Surrogate-model predictions

SiC in F-43m, Cu migration by the vacancy mechanism, 3C, on Si's site, paired with a vacancy of Si, charge 0 / surrogate r²SCAN / migration barrier 4.05 eV
AlN in P63mc, Sb migration by the interstitial mechanism, wurtzite, charge +1 / surrogate r²SCAN / migration barrier 1.59 eV
β-trisilicon tetranitride, vanadium hopping between interstitial positions, 1+ charge state / ML-predicted r²SCAN / migration barrier 0.61 eV
zinc-blende ZnSe, carbon–vacancy pair moving on the selenium sublattice, 2- charge state / estimated r²SCAN / migration barrier 2.37 eV
zinc-blende boron monoarsenide, beryllium–vacancy pair moving on the boron sublattice, 2+ charge state / ML-predicted r²SCAN / migration barrier 3.07 eV
wurtzite beryllium monoxide, fluorine–vacancy pair moving on the oxygen sublattice, 3+ charge state / surrogate HSE / migration barrier 1.89 eV
tetragonal strontium titanium trioxide, silicon hopping between interstitial positions, 2+ charge state / ML-HSE / migration barrier 1.17 eV
rutile germanium(IV) oxide, carbon hopping between interstitial positions, 4+ charge state / surrogate HSE / migration barrier 1.33 eV
WS2 in P63/mmc, Ta migration by the interstitial mechanism, bulk 2H, charge +1 / ML-r²SCAN / migration barrier 1.46 eV
zinc-blende aluminium arsenide, beryllium hopping between interstitial positions, 2+ charge state / estimated HSE / migration barrier 0.57 eV
zinc-blende gallium monoarsenide, vanadium hopping between interstitial positions, neutral charge state / ML-estimated r²SCAN / migration barrier 1.06 eV
rhombohedral lanthanum aluminium oxide, gallium hopping between interstitial positions, 1+ charge state / estimated HSE / migration barrier 1.15 eV
Ge in Fd-3m, K migration by the interstitial mechanism, diamond-cubic, charge +1 / ML-predicted HSE / migration barrier 1.33 eV
zinc-blende cadmium(II) telluride, molybdenum hopping between interstitial positions, neutral charge state / ML-estimated HSE / migration barrier 0.88 eV
β-gallium sesquioxide, helium hopping between interstitial positions, 2+ charge state / surrogate r²SCAN / migration barrier 0.89 eV
zircon-type hafnium(IV) silicate, phosphorus hopping between interstitial positions, 3+ charge state / ML-predicted r²SCAN / migration barrier 1.75 eV
Mo in Im-3m, F migration by the vacancy mechanism, bcc, on Mo's site, paired with a vacancy of Mo / estimated r²SCAN / migration barrier 1.18 eV
tetragonal zirconium(IV) oxide, iron hopping between interstitial positions, neutral charge state / estimated HSE / migration barrier 1.59 eV
In2O3 in Ia-3, N migration by the interstitial mechanism, bixbyite, charge +1 / ML-r²SCAN / migration barrier 1.68 eV
rock-salt zirconium(III) nitride, rhenium–vacancy pair moving on the zirconium sublattice / estimated r²SCAN / migration barrier 4.03 eV
zinc-blende ZnTe, phosphorus hopping between interstitial positions, 1- charge state / ML-estimated HSE / migration barrier 0.67 eV
hexagonal lanthanum sesquioxide, gold hopping between interstitial positions, 3+ charge state / ML-r²SCAN / migration barrier 1.48 eV
fcc iridium, chromium–vacancy pair moving on the iridium sublattice / ML-predicted r²SCAN / migration barrier 2.35 eV
θ-aluminum(III) oxide, cobalt hopping between interstitial positions, 2+ charge state / ML-r²SCAN / migration barrier 0.5 eV